Estimated by a model fitted to DFT

crystal; space group; system; functional; migration barrier [eV]
GaSb; F4̄3m, no. 216; Reᵢ migration, zinc-blende, 3+ charge state; ML-estimated DFT (r2SCAN); 1.28
Sc₂O₃; Ia3̄, no. 206; Pdᵢ migration, bixbyite, 3+ charge state; ML-predicted DFT (r2SCAN); 1.84
GeO₂; P4₂/mnm, no. 136; Sbᵢ migration, rutile, 5+ charge state; ML-DFT (r2SCAN); 2.12
SiC; P6₃mc, no. 186; tin–vacancy pair moving on the carbon sublattice, 4H, 1- charge state; surrogate hybrid DFT (HSE06); 5.06
YOF; R3̄m, no. 166; Ptᵢ migration, rhombohedral, neutral charge state; ML-predicted DFT (r2SCAN); 1.43
SnO₂; P4₂/mnm, no. 136; Ptᵢ migration, rutile, neutral charge state; ML-DFT (r2SCAN); 0.63
BAs; F4̄3m, no. 216; Caᵢ migration, zinc-blende, 2+ charge state; ML-estimated DFT (r2SCAN); 2.02
Si; Fd3̄m, no. 227; strontium–vacancy pair moving on the silicon sublattice, diamond-cubic, 4- charge state; surrogate DFT (r2SCAN); 2.59
BN; F4̄3m, no. 216; Brᵢ migration, zinc-blende, 1+ charge state; surrogate hybrid DFT (HSE06); 2.84
GaAs; F4̄3m, no. 216; Sᵢ migration, zinc-blende, 1+ charge state; ML-DFT (r2SCAN); 0.97
ZnTe; F-43m; Hf migration by the vacancy mechanism, zinc-blende, on Zn's site, paired with a vacancy of Zn, charge 0; estimated DFT (r2SCAN); 1.56
HfO2; P21/c; Se migration by the vacancy mechanism, monoclinic, on O's site, paired with a vacancy of O, charge 0; surrogate DFT (r2SCAN); 3.18
ordered Si₀.₅Ge₀.₅; F4̄3m, no. 216; Coᵢ migration, ordered zinc-blende, 1+ charge state; surrogate DFT (r2SCAN); 0.57
Ga₂O₃; C2/m, no. 12; Agᵢ migration, β-phase, 2+ charge state; surrogate DFT (r2SCAN); 0.24
In₂O₃; Ia3̄, no. 206; Geᵢ migration, bixbyite, 4+ charge state; estimated DFT (r2SCAN); 1.49
CdTe; F-43m; C migration by the interstitial mechanism, zinc-blende, charge +4; surrogate DFT (r2SCAN); 1.18
ZrSiO₄; I4₁/amd, no. 141; Sᵢ migration, zircon-type, neutral charge state; ML-DFT (r2SCAN); 0.5
LiTaO₃; R3c, no. 161; Asᵢ migration, rhombohedral, 1- charge state; ML-estimated hybrid DFT (HSE06); 0.69
Al₂O₃; R3̄c, no. 167; Cᵢ migration, corundum, neutral charge state; surrogate DFT (r2SCAN); 2.7
ZnSe; F4̄3m, no. 216; Moᵢ migration, zinc-blende, neutral charge state; ML-predicted DFT (r2SCAN); 0.98
HfSiO4; I41/amd; S migration by the interstitial mechanism, zircon-type, charge 0; ML-estimated DFT (r2SCAN); 0.51
Ge; Fd3̄m, no. 227; Wᵢ migration, diamond-cubic, 3+ charge state; ML-predicted DFT (r2SCAN); 1.4
Co; P6₃/mmc, no. 194; bismuth–vacancy pair moving on the cobalt sublattice, hcp; ML-estimated DFT (r2SCAN); 1.1
BeO; P6₃mc, no. 186; tantalum–vacancy pair moving on the beryllium sublattice, wurtzite, 1- charge state; ML-estimated hybrid DFT (HSE06); 2.58